Surrogate-model predictions

formula; method; remark; work of separation [J/m²]
R-3m As(0001) on I4/mmm Pa(110); ML-estimated r2SCAN+rVV10; -; 1.6
cubic YRh2(111) covered by cubic NbC(100); ML-estimated r2SCAN+rVV10; -; 2.77
cubic VN(100) covered by cubic TmAu(111); ML-estimated r2SCAN+rVV10; -; 2
P6/mmm YSi2(10-10) on Pna21 CdP2(100); ML-estimated r2SCAN+rVV10; this method failed a lab check: work of separation; 0.75